# Properties predicted by machine learning for real and hypothetical materials (not first-principles results)

Compound; Theory; Interfacial distance [Å]
CoAl(110) on Cu2O(111) (cuprite structure); ML-r²SCAN+rVV10; 1.60